Estimates, from a fitted model

# ML-estimated bulk modulus [GPa]; ML-estimated total thermal conductivity [W/(m K)]; ML-estimated volume per atom [Å³ per atom]
CFe0.01Ni0.99O3 134, 7.2, 9.03
Cr2Ge0.8Si0.2O4 127, 2.8, 11.22
SrHfSiO5 113, 2.9, 13.27
LaBe3CoO6 157, 4.1, 9.50
Na4CoSO6 54, 1.8, 12.67
NbO3 108, 4.0, 13.20
Rb6BaCoCu3F16 39.6, 1.2, 16.15
BaAs2O6 91, 4.9, 13.83
Sr2Dy4Ge5O18 111, 1.9, 13.92
CaH9Re 29.4, 2.5, 9.06
K3ScF6 35.7, 2.2, 17.24
BHSe 17.2, 7.4, 15.85
Zn5Ge3O12 111, 6.5, 13.36
monoclinic NaCaO2 (C2/m) 77, 7.0, 13.21
LaRh4Fe12 143, 15, 14.02
MnAlIn2 71, 18, 19.21